Machine-learning estimates, not calculations

ML-predicted HSE run on α-Al2O3, complex of carbon incorporated on the oxygen sublattice and potassium at an interstitial site (remark: shallow levels aren't counted) finished: transition level above valence band (+4/+3) = 1.79 eV
ML-estimated HSE run on monoclinic HfO2 (space group P21/c), P on Hf's site next to interstitial C (remark: shallow levels aren't counted) finished: transition level above valence band (+1/-1) = 3.35 eV
estimated HSE run on 2H-MoS2, complex of zinc incorporated on the molybdenum sublattice and hydrogen at an interstitial site (remark: shallow levels aren't counted) finished: transition level above valence band (0/-1) = 0.16 eV
estimated HSE run on periclase (MgO), complex of sodium incorporated on the magnesium sublattice and tin incorporated on the magnesium sublattice (remark: shallow levels aren't counted) finished: transition level above valence band (+1/-1) = 4.94 eV
estimated HSE run on ordered Hf0.5Zr0.5O2 (space group No. 7), complex of silver incorporated on the hafnium sublattice and beryllium incorporated on the hafnium sublattice, ordered alloy phase (remark: shallow levels aren't counted) finished: transition level above valence band (-3/-4) = 2.22 eV
ML-predicted HSE run on c-Si, complex of interstitial silicon and vanadium at an interstitial site (remark: shallow levels aren't counted) finished: transition level above valence band (0/-1) = 1.1 eV
estimated HSE run on tetragonal SrTiO3 (space group No. 140), complex of phosphorus incorporated on the oxygen sublattice and zinc incorporated on the titanium sublattice (remark: shallow levels aren't counted) finished: transition level above valence band (+1/-1) = 2.15 eV
ML-HSE run on InGaZnO4 (indium gallium zinc oxide) (space group No. 10), complex of tungsten incorporated on the zinc sublattice and zirconium incorporated on the zinc sublattice, ordered alloy phase (remark: shallow levels aren't counted) finished: transition level above valence band (+4/+3) = 2.14 eV
ML-estimated HSE run on β-Si3N4 (space group P63/m), Mn on Si's site next to Ti on Si's site (remark: shallow levels aren't counted) finished: transition level above valence band (-1/-2) = 3.26 eV
ML-predicted HSE run on β-Ga2O3 (space group C2/m), Mg on Ga's site next to interstitial C (remark: shallow levels aren't counted) finished: transition level above valence band (+1/0) = 2.86 eV
ML-estimated HSE run on monoclinic ZrO2 (space group No. 14), complex of niobium incorporated on the zirconium sublattice and sulfur incorporated on the oxygen sublattice (remark: shallow levels aren't counted) finished: transition level above valence band (0/-1) = 4.28 eV
estimated HSE run on rutile GeO2, complex of tellurium incorporated on the oxygen sublattice and a missing germanium atom (remark: shallow levels aren't counted) finished: transition level above valence band (+3/+2) = 0.83 eV
surrogate HSE run on zinc-blende GaSb (space group No. 216), complex of tin incorporated on the gallium sublattice and tellurium incorporated on the antimony sublattice (remark: shallow levels aren't counted) finished: transition level above valence band (+2/0) = 0.53 eV
ML-estimated HSE run on alpha-quartz SiO2, complex of rhenium incorporated on the silicon sublattice and strontium incorporated on the silicon sublattice (remark: shallow levels aren't counted) finished: transition level above valence band (+1/0) = 2.27 eV
surrogate HSE run on bixbyite In2O3, complex of niobium incorporated on the indium sublattice and tungsten incorporated on the indium sublattice (remark: shallow levels aren't counted) finished: transition level above valence band (+5/+4) = 2.04 eV
ML-estimated HSE run on 2H-WS2, complex of nitrogen incorporated on the sulfur sublattice and zinc incorporated on the tungsten sublattice (remark: shallow levels aren't counted) finished: transition level above valence band (-2/-3) = 1.25 eV